These calculated values have been blurred a little, so none is exact.

For the E(+1/0) - E_VBM for a Mg-on-Si substitution neighboring a Ge-on-Si substitution in 4H-SiC, the approximate HSE06 value is 0.39 eV.
For a Mg-on-Si substitution neighboring a F-on-C substitution in 4H-SiC, we find the approximate r2SCAN E(+1/−1) - E_VBM to be 2.00 eV.
Next is F on O's site next to Hf on Al's site in theta-Al2O3 (C2/m), where approximate PBE0 puts the E(+2/0) - E_VBM at 4.8 eV.
Applied to a Sn substitutional neighboring a Se substitutional in Si, approximate r2SCAN gives the E(+2/+1) - E_VBM as 0.63 eV.
